Approximate values from a learned model for real and hypothetical materials:

compound & space group & case & theory & remark & result \\
\hline
Gd2O2Te & P-3m1 & - & ML-r²SCAN & - & electronic dielectric constant 6.29 \\
crystalline Hf$_{3}$ZrN$_{4}$ gate electrode on a-ZrO$_{2}$ & - & - & ML-r²SCAN & a learned potential made the glass; this method failed a lab check & effective gate work function φ$_{m}$,eff 3.46 eV \\
MgO$_{2}$H$_{2}$(0001) with a Tm(10$\bar{1}$0) overlayer & - & - & ML-r2SCAN+rVV10 & this method failed a lab check & separation work 0.69 J m-2 \\
La3Si2N4 & Immm & - & ML-r²SCAN & - & Drude plasma frequency calculated with r2SCAN 2.46 eV \\
Al(111) on HfN(001) (rock salt structure) & - & - & ML-r2SCAN+rVV10 & this method failed a lab check & ideal work of separation (W$_{sep}$) 2.03 J m-2 \\
1L PtTe$_{2}$/Au(111) interface & - & - & ML-r2SCAN+rVV10 with HSE06 band edges & this method failed a lab check & electron Schottky barrier 0.74 eV \\
Au$_{4}$In$_{2}$Bi & C2/c, monoclinic & point defect V$_{In}^{0}$, In-rich limit & ML-r²SCAN & - & E$_{f}$ 1.09 eV \\
Hf$_{3}$SnO$_{8}$ & P1, triclinic & point defect C$_{O}$ & ML-r2SCAN with HSE06 band edges & further charges may be stable & acceptor ionization energy (−1/0) 3.37 eV \\
ZnBeS2 & P3m1 & - & ML-r²SCAN & - & E$_{f}$ -1.04 eV/atom \\
Cs$_{4}$HfO$_{4}$ & Ibam, orthorhombic & point defect Li$_{Cs}$ & ML-r2SCAN with HSE06 band edges & further charges may be stable & acceptor ionization energy (−1/0) 3.98 eV \\
Rb$_{2}$CdH$_{4}$ & I4/mmm, tetragonal & point defect V$_{H}$, in the growth environment that most promotes this defect & ML-r2SCAN+rVV10 with HSE06 band edges & further charges may be stable & E$_{form}$ (E$_{F}$ at midgap) 0.26 eV \\
(101)-oriented Pd$_{14}$AgSn surface & P4/mmm, tetragonal & - & ML-r²SCAN & - & work function 4.87 eV \\
CaPd$_{6}$In$_{5}$ & Cmmm, orthorhombic & - & ML-HSE & - & estimated band gap 0.00 eV \\
VH$_{2}$(111) on RbLaSe$_{2}$(10$\bar{1}$4), fit 2 & - & - & ML-r2SCAN+rVV10 with HSE06 band edges & this method failed a lab check & electron Schottky barrier 1.14 eV \\
MnPd$_{2}$Pt & P4/mmm, tetragonal & - & ML-r²SCAN & - & electron-phonon resistivity at 300 K 10.1 μΩ-cm \\
(110)-oriented Gd$_{2}$V$_{3}$Mo$_{2}$IrRu$_{2}$ surface & Fm$\bar{3}$m, cubic & - & ML-r²SCAN & - & work function 3.72 eV \\
GaSb/In0.25Al0.75As0.1875Sb0.8125 on GaSb(001) & - & - & ML-HSE06+SOC & this method failed a lab check & barrier height for holes going from the first layer to the second layer 0.39 eV \\
amorphous Al59Zr33Hf8 oxide & - & - & ML-r²SCAN & a learned potential made the glass & static relative permittivity ε$_{r}$ 14.4 \\
Y$_{4}$InSe$_{3}$ & I4/mmm, tetragonal & - & ML-r²SCAN & - & incompressibility 72 GPa \\
amorphous Al63Ni19Mg18 oxide & - & - & ML-r²SCAN & a learned potential made the glass & static relative permittivity ε$_{r}$ 9.3 \\
SrScBiPS$_{4}$ & R3, rhombohedral & - & ML-r²SCAN & - & estimated band gap 0.65 eV \\
Pnma SrRuO3(010) on I4/mcm BaTe2(101) & - & - & ML-r2SCAN+rVV10 & this method failed a lab check & separation work 1.57 J m-2 \\
Ge$_{18}$S$_{21}$Sb$_{13}$Se$_{48}$ glass & - & - & ML-r2SCAN with HSE06's shift & a learned potential made the glass; this method failed a lab check & estimated Tauc gap 1.83 eV \\
Mg$_{2}$Sn(110)/Ca$_{4}$As$_{2}$O(001) heterojunction & - & - & ML-r2SCAN+rVV10 with HSE06 band edges & - & barrier height for holes going from the film to the substrate 1.48 eV \\
amorphous As51Ta29Zn20 oxide & - & - & an ML model of a learned potential & - & mass density 4.85 g/cm³ \\
BaMnGeS$_{4}$ & P2$_{1}$/m, monoclinic & - & ML-HSE & - & estimated band gap 2.91 eV \\
Y4Zr3O12 & P1 & temperature: 300 & ML-r²SCAN & - & isotopically pure average lattice thermal conductivity at 300 K (r2SCAN, BTE) 3.6 W/mK \\
scandium(III) selenide & C2/m, monoclinic & point defect Cl$_{Se}$ & ML-DD-RSH-CAM & further charges may be stable & transition level ε(0/+1) measured from the VBM 1.57 eV \\
(10$\bar{1}$2)-oriented YGeAsO$_{6}$ surface & P$\bar{3}$1c, trigonal & from the bulk band edges & ML-HSE & - & ionization potential 8.89 eV \\
amorphous Si62Al38 oxynitride with 42% N & - & - & ML-r2SCAN+rVV10 & a learned potential made the glass & formation energy relative to the pure elements -2.17 eV/atom \\
CePdIn$_{2}$ & Cmcm, orthorhombic & - & ML-r²SCAN & - & orientation-averaged linear expansion coefficient α(300 K) 14.4 ppm/°C \\
Ta$_{6}$Ti$_{3}$Zn$_{4}$Sn$_{8}$Hg$_{6}$ & I4/mmm, tetragonal & - & ML-r²SCAN & - & plasma energy 3.18 eV \\